{"formula": "Au₃Ba₂₄CuRh₁₁", "sg": "R3̄", "xc": "ML-r2SCAN meta-GGA", "plasma energy ħω_p [eV]": 1.49}
{"formula": "Hg₆NaZn", "sg": "I4̄2m", "xc": "ML-r2SCAN+rVV10, from the Fermi surface", "mean plasma energy ħω_p [eV]": 4.96}